A fitted model's guesses (not calculations).

formula  symmetry  system  theory  remark  result
Sr0.5Pb0.5HfO3/SrZr0.75Hf0.25O3 on BiYO3(001)  -  -  an ML model of a dielectric-dependent hybrid+SOC  this method failed a lab check  conduction-band edge of the second layer above that of the first layer 0.53 eV
cubic Ag₃TaS₄ (silver tantalum sulfide)  #215  Cr atom occupying a Ta lattice site, at the chemical potential limit most favorable to the defect  ML-r2SCAN+rVV10 with HSE06 band edges  further charges may be stable  defect formation energy at mid-gap 1.55 eV
orthorhombic NbO₄Si  #62  -  ML-r²SCAN  -  r2SCAN-calculated ε_inf 4.31
Ti4GeSi3  P21/m  (012) surface  ML-r²SCAN  -  vacuum work function 4.33 eV
orthorhombic dirubidium monofluorophosphate  #62  -  ML-r²SCAN  -  optical permittivity ε_opt 2.22
orthorhombic InAlN₂ (indium aluminum nitride)  #33  Mg atom occupying an In lattice site  ML-r2SCAN with HSE06 band edges  further charges may be stable  (0/-) CTL above the VBM 0.60 eV
Zn4Ga4Sn  C2/m  -  ML-r²SCAN  -  ΔE_f 0.12 eV per atom
cubic Sr₂TiNbO₆ (strontium titanium niobium oxide)  #225  (210) slab  ML-r2SCAN+rVV10  -  surface formation energy 1.70 J m⁻²